Machine-learning estimates, not calculations

Within ML-r2SCAN+rVV10, Fm-3m ThN(100) on Fd-3m Ca2Nb2O7(110) (remark: this method failed a lab check: work of separation) is found to have a W_sep of 1.77 J/m^2.

a film of Sc(0001) on Nb2O5(100) was studied in ML-r2SCAN+rVV10 (remark: this method failed a lab check: a work of adhesion's change between two substrates), where its W_sep equals 5.75 J/m^2.